Surrogate-model predictions

crystal  method  work of separation per unit area [J m⁻²]
orthorhombic ditungsten carbide (101)/hexagonal Pm(0001)  surrogate r2SCAN+rVV10  3.69
tetragonal Nb<sub>4</sub>O<sub>5</sub>(100)/orthorhombic ruthenium diboride (100)  surrogate r2SCAN+rVV10  4.49